Neural-network predictions for known or invented materials

formula & symmetry & case & theory & remark & result \\
\hline
trigonal HfCo$_{2}$GeIr$_{12}$ & P$\bar{3}$1m & - & ML-r2SCAN & - & formation energy -0.2 eV per atom \\
amorphous Zr22Te62S16 & - & - & ML-r2SCAN+rVV10 & a learned potential made the glass & density 5.2 g/cm³ \\
In$_{x}$Ga$_{1-x}$As (x = 0.6875)/GaAs$_{1-x}$Sb$_{x}$ (x = 0.4375) heterostructure, coherently strained to (001)-oriented InAs & - & - & ML-HSE06 + SOC & this method failed a lab check & electron barrier from the first layer into the second 0.4 eV \\
amorphous Si60B40 oxynitride with 18% N & - & - & ML-r2SCAN & a learned potential made the glass & static dielectric constant 4.1 \\
orthorhombic Pd$_{3}$Au$_{4}$Sn$_{2}$ & Pmm2 & - & ML-r2SCAN & - & plasma frequency 5.9 eV \\
tetragonal K$_{2}$Li$_{2}$SeS & P4mm & (105) face & ML-r2SCAN+rVV10 & - & surface energy 0.5 J/m² \\
Al with B in solid solution (400 K) & - & - & ML-r2SCAN & - & free energy of segregation to grain boundaries -0.9 eV \\
orthorhombic Ba$_{2}$Bi$_{2}$O$_{5}$ & Pbam & - & ML-r2SCAN & - & mean electron effective mass 0.6 electron masses \\
monoclinic Sc$_{2}$NiMo$_{2}$Rh$_{17}$ & Cm & (11$\bar{1}$) face & ML-PBEsol & - & work function 4.5 eV \\
hexagonal TiCr$_{2}$Si$_{6}$ & P6$_{2}$22 & - & ML-r2SCAN & - & estimated band gap 0.0 eV \\
monoclinic Ag$_{2}$Sc$_{3}$(AsO$_{4}$)$_{3}$ & C2/c & - & ML-r2SCAN & - & formation energy -2.1 eV per atom \\
tetragonal Sr$_{5}$Sb$_{3}$F & I4/mcm & (001) face, from the bulk band edges & ML-r2SCAN+rVV10 & - & ionization potential 4.0 eV \\